## Y<sub>19.4</sub>Si<sub>9.5</sub>Hf<sub>7.7</sub>O<sub>63.4</sub> glass
ML-r2SCAN with HSE06's shift results
remark: a learned potential made the glass; this method failed a lab check
predicted Tauc gap energy E<sub>T</sub>: 5.82 eV

## antimony-tellurium-selenium glass (8 at.% Sb, 49 at.% Te and 43 at.% Se)
ML-r2SCAN with HSE06's shift results
remark: a learned potential made the glass; this method failed a lab check
predicted Tauc gap energy E<sub>T</sub>: 0.68 eV

## amorphous Cu78B22 oxide
ML-r2SCAN with HSE06's shift results
remark: a learned potential made the glass; this method failed a lab check
predicted Tauc gap energy E<sub>T</sub>: 3.45 eV

## phosphorus-sulfur glass (39 at.% P and 61 at.% S)
ML-r2SCAN with HSE06's shift results
remark: a learned potential made the glass; this method failed a lab check
predicted Tauc gap energy E<sub>T</sub>: 2.64 eV

## Na<sub>45.2</sub>Zr<sub>11.3</sub>O<sub>40</sub>N<sub>3.5</sub> glass
ML-r2SCAN with HSE06's shift results
remark: a learned potential made the glass; this method failed a lab check
predicted Tauc gap energy E<sub>T</sub>: 3.38 eV

## Si<sub>16.5</sub>B<sub>12.8</sub>Zr<sub>12</sub>O<sub>23.5</sub>N<sub>35.2</sub> glass
ML-r2SCAN with HSE06's shift results
remark: a learned potential made the glass; this method failed a lab check
predicted Tauc gap energy E<sub>T</sub>: 3.56 eV

## amorphous Ta58Mg23Zr19 oxide
ML-r2SCAN with HSE06's shift results
remark: a learned potential made the glass; this method failed a lab check
predicted Tauc gap energy E<sub>T</sub>: 4.83 eV

## Te<sub>19.1</sub>Al<sub>8</sub>Hf<sub>7.6</sub>O<sub>65.3</sub> glass
ML-r2SCAN with HSE06's shift results
remark: a learned potential made the glass; this method failed a lab check
predicted Tauc gap energy E<sub>T</sub>: 3.87 eV

## Hf<sub>18.8</sub>Al<sub>14.9</sub>Si<sub>9</sub>O<sub>16</sub>N<sub>41.3</sub> glass
ML-r2SCAN with HSE06's shift results
remark: a learned potential made the glass; this method failed a lab check
predicted Tauc gap energy E<sub>T</sub>: 3.54 eV

## In<sub>18.4</sub>Ge<sub>8.5</sub>W<sub>7.1</sub>O<sub>66</sub> glass
ML-r2SCAN with HSE06's shift results
remark: a learned potential made the glass; this method failed a lab check
predicted Tauc gap energy E<sub>T</sub>: 3.67 eV

## amorphous Hf39Zr38Ge16Sc7 oxide
ML-r2SCAN with HSE06's shift results
remark: a learned potential made the glass; this method failed a lab check
predicted Tauc gap energy E<sub>T</sub>: 5.26 eV

## Si<sub>16.1</sub>Ge<sub>13</sub>B<sub>5.1</sub>O<sub>65.8</sub> glass
ML-r2SCAN with HSE06's shift results
remark: a learned potential made the glass; this method failed a lab check
predicted Tauc gap energy E<sub>T</sub>: 5.88 eV

## indium-antimony-selenium glass (11 at.% In, 72 at.% Sb and 17 at.% Se)
ML-r2SCAN with HSE06's shift results
remark: a learned potential made the glass; this method failed a lab check
predicted Tauc gap energy E<sub>T</sub>: 0.27 eV

## Y<sub>21.4</sub>Zr<sub>13.3</sub>Si<sub>2.2</sub>O<sub>63.1</sub> glass
ML-r2SCAN with HSE06's shift results
remark: a learned potential made the glass; this method failed a lab check
predicted Tauc gap energy E<sub>T</sub>: 5.33 eV

## amorphous Sb22Ag14As11Se53
ML-r2SCAN with HSE06's shift results
remark: a learned potential made the glass; this method failed a lab check
predicted Tauc gap energy E<sub>T</sub>: 1.17 eV

## amorphous W14S86
ML-r2SCAN with HSE06's shift results
remark: a learned potential made the glass; this method failed a lab check
predicted Tauc gap energy E<sub>T</sub>: 1.95 eV

## Si<sub>25</sub>Hf<sub>8.3</sub>O<sub>66.7</sub> glass
ML-r2SCAN with HSE06's shift results
remark: a learned potential made the glass; this method failed a lab check
predicted Tauc gap energy E<sub>T</sub>: 6.34 eV

## Si<sub>36.5</sub>B<sub>1.9</sub>O<sub>33.3</sub>N<sub>28.3</sub> glass
ML-r2SCAN with HSE06's shift results
remark: a learned potential made the glass; this method failed a lab check
predicted Tauc gap energy E<sub>T</sub>: 5.13 eV

## amorphous Si79B21 oxynitride with 38% N
ML-r2SCAN with HSE06's shift results
remark: a learned potential made the glass; this method failed a lab check
predicted Tauc gap energy E<sub>T</sub>: 5.30 eV

## germanium-arsenic-tellurium-selenium glass (9 at.% Ge, 10 at.% As, 31 at.% Te and 50 at.% Se)
ML-r2SCAN with HSE06's shift results
remark: a learned potential made the glass; this method failed a lab check
predicted Tauc gap energy E<sub>T</sub>: 1.05 eV

## Si<sub>26.9</sub>Ca<sub>6.9</sub>B<sub>6.9</sub>O<sub>35.6</sub>N<sub>23.7</sub> glass
ML-r2SCAN with HSE06's shift results
remark: a learned potential made the glass; this method failed a lab check
predicted Tauc gap energy E<sub>T</sub>: 5.29 eV

## Sc<sub>24.1</sub>Al<sub>8.9</sub>Ti<sub>5.8</sub>O<sub>61.2</sub> glass
ML-r2SCAN with HSE06's shift results
remark: a learned potential made the glass; this method failed a lab check
predicted Tauc gap energy E<sub>T</sub>: 4.58 eV

## amorphous Hf56Ge44 oxide
ML-r2SCAN with HSE06's shift results
remark: a learned potential made the glass; this method failed a lab check
predicted Tauc gap energy E<sub>T</sub>: 5.13 eV

## Zn<sub>29.4</sub>Lu<sub>9.5</sub>Ti<sub>3.2</sub>Al<sub>3.2</sub>O<sub>54.8</sub> glass
ML-r2SCAN with HSE06's shift results
remark: a learned potential made the glass; this method failed a lab check
predicted Tauc gap energy E<sub>T</sub>: 3.27 eV